Provenance: each value below was estimated by a machine-learned model emulating the named method, and none was calculated or measured. Some random noise has been added.

We report the ML-predicted HSE total binding energy (neutral cluster relative to all its separate neutral parts, positive if bound) for a vacant site bordered by one Be and three C in substitutional positions in diamond cubic Si (Fd-3m, #227) as 3.3 eV.
Q: What is the ML-predicted HSE incremental interstitial binding energy for Co at an interstitial site held at a monovacancy with one Mg substituted in its first shell in Si (remark: all defects neutral)? A: 2.5 eV.
This section concerns F on Ge's site next to Ru on Ge's site in diamond-cubic Ge (Fd-3m), whose binding energy E_b (neutral pair from neutral constituents, > 0 is attractive) in ML-predicted HSE is 1.4 eV.
Next is a monovacancy with three In and one Be substituted in its first shell in diamond cubic silicon (Fd-3m) (remark: all defects neutral), where ML-predicted HSE puts the overall binding energy at about 6.6 eV.
The entry for a nearest-neighbor In_Si–Y_Ge pair in zinc-blende Si0.5Ge0.5 (an ordered alloy) records the ML-predicted HSE binding energy (positive if they attract) (between neutral defects) as 0.8 eV.
The binding energy of the added interstitial that ML-predicted HSE assigns to the dopant-decorated vacancy BiV in Ge with an extra Ta atom between lattice sites attached (remark: all defects neutral) is about 2.8 eV.
The predicted Eb for neutral defects (positive means attraction) for a complex of F at an interstitial site and substitutional vanadium in α-germanium, using ML-predicted HSE, is 2.09 eV.
The value we adopt for the ML-predicted HSE interstitial trapping energy (energy before capture minus energy after, neutral charge states throughout) of an interstitial Cl atom attached to the Al3V cluster in silicon-I is 4.95 eV.
For the defect in diamond-cubic Ge made by adding the W interstitial to the dopant-decorated vacancy Sb2V (remark: all defects neutral), the stepwise interstitial binding energy expected from ML-predicted HSE is about 2.0 eV.
At the ML-predicted HSE level, the E_bind (positive if bound) for neutral pair from neutral constituents for nickel at a substitutional site neighboring chromium at a substitutional site in germanium is 0.6 eV.
Question: For the defect in diamond cubic silicon (Fd-3m) made by adding the Cu_i defect to the GeV cluster, what is the interstitial detachment energy (cost of moving the added interstitial far from the cluster, all species neutral) in ML-predicted HSE? Answer: 3.86 eV.
Property: pairing energy for neutral defects (positive = bound); system: the (La_Ge–Ta_i) defect complex in zinc-blende SiGe (ordered alloy); ML-predicted HSE value: 2.5 eV.
Modelling an interstitial Cr atom added to the vacancy-centred S4V cluster in diamond cubic Si (Fd-3m) (remark: all defects neutral) with ML-predicted HSE, one finds that the interstitial-to-cluster binding energy is 0.48 eV.
According to ML-predicted HSE, the incremental binding energy (separate cluster and interstitial minus the combined complex, all neutral) for the defect in Ge made by adding Hf at an interstitial site to the vacancy-dopant cluster PV equals about 3.53 eV.
The ML-predicted HSE prediction for the binding energy (positive if they attract) (between neutral defects) of an Au$_{\mathrm{i}}$-Se$_{\mathrm{Ge}}$ pair in zincblende Si$_{0.5}$Ge$_{0.5}$ (chemically ordered alloy) is 0.7 eV.
The ML-predicted HSE association energy for neutral pair from neutral constituents (positive = bound) for a nearest-neighbor O_Si–Cl_i pair in elemental silicon-I is 3.3 eV.
